Estimates, from a fitted model

For each compound: ML-estimated transverse speed of sound [km·s⁻¹]; ML-estimated volume per atom [Å³/atom]; ML-estimated polycrystalline bulk modulus [GPa]; ML-estimated indentation hardness [GPa]; ML-estimated characteristic Debye temperature [K]
GeGa6O11, 3.70 10.96 174 11.1 551
BaB2Se4, 1.77 24.1 27.6 2.52 199
MgMoFe, 3.02 15.39 134 5.5 387
Sr2FeH6O6, 2.70 9.61 53 2.70 389
Ce0.33Ni13.67P7, 2.83 11.59 179 6.2 393
Mn3Sb2, 1.90 19.58 43.3 1.65 226
Ca4P5.92Sb0.08SeN12, 4.40 13.89 120 8.9 580
Cu3Si, 2.80 11.92 145 7.7 394
Er2CoSe4, 2.05 24.0 65 3.19 221
Fe1.02Mo0.522Ti0.348Ni0.11P, 4.10 12.29 215 11.3 555
Ba0.92La0.08Fe2As2, 2.47 20.4 69 3.56 294
NaSmTiO4, 3.50 12.78 117 6.0 485
GeW2, 2.54 15.08 273 9.1 352
Ru2CoN12, 2.80 13.52 39.8 6.1 346
Nd0.96Ce0.04Cu1.06As2, 2.32 19.63 90 3.46 268
CCr2 (Pbcn), 4.28 9.68 240 14.2 664